Rough figures, taken from calculations and perturbed at random.

Here the conduction band step from InSe to ZnPS3 for a ZnPS3/InSe heterobilayer is given by approximate r2SCAN+rVV10 with HSE06 band edges as about 0.7 eV.
Note that the approximate PBE0 binding energy E_b for (N_O–Ti_Mg)[1+] from N_O[1-] + Ti_Mg[2+] (positive means attraction) for a nearest-neighbor N_O–Ti_Mg pair in MgO (#225) is 2.51 eV.
Next is Ni migration by the interstitial mechanism in GeO2 (P3121, α-quartz, charge +1, unpaired electrons: 1), where approximate r²SCAN puts the energy barrier for migration along [0 0 1] at about 0.18 eV.
For H interstitial migration in anatase TiO2 (q = +1), the energy barrier for migration within the (0 0 1) plane expected from approximate HSE is 0.13 eV.
The predicted valence band step from ZrSSe to SnS for ZrSSe on SnS (remark: unreliable, as it has next to no gap; this method failed a lab check: barrier for holes), using approximate r2SCAN+rVV10 with HSE06 band edges, is about 1.13 eV.
Approximate r²SCAN predicts the charge-state transition level (1+/0) referenced to the VBM for a nearest-neighbor Cl_S–Vac_S pair in zinc-blende ZnS (remark: the host may rearrange around Cl_S–v_S(0)) to be 1.77 eV.
Estimated ΔE for impurity transfer (bulk Si → bulk Si0.5Ge0.5) for an interstitial oxygen impurity at the film-substrate interface of Si0.5Ge0.5 on Si(001) (areal density 1.69 × 10¹⁴ cm⁻²) (remark: the alloy is an ordered stand-in) (approximate HSE): -0.09 eV.
As for a PtSSe/SiH heterobilayer, the conduction band step from SiH to PtSSe with approximate r2SCAN+rVV10 with HSE06 band edges comes out at -1.08 eV.
Turning to the SiTe2(10-10) [P-3m1]/AuZn(111) [Pm-3m] interface, the approximate r2SCAN+rVV10 interface separation energy amounts to 1.40 J m-2.
Turning to a nearest-neighbor In_Si–Sn_Si pair in diamond cubic Si, the approximate HSE charge-state transition level (0/1-) referenced to the VBM amounts to about 0.1 eV.
Checked the approximate r²SCAN charge-state transition level (1+/0) referenced to the VBM for Ge on Si's site next to interstitial N in diamond cubic Si (Fd-3m) and got 0.48 eV.
In the approximate HSE description of a nearest-neighbor Ga_Al–Ti_Al pair in 2H-AlN, the binding energy E_b for neutral defects (positive means attraction) is about -0.1 eV.
Next is Br interstitial migration in polar orthorhombic HfO2 (q = -1) (remark: In r2SCAN a form with the displaced host atom further from the guest, or the host further rearranged, lies up to 0.3 eV below the lowest compact form), where approximate r²SCAN puts the 3D migration energy E_m (upper bound) at about 2.94 eV.
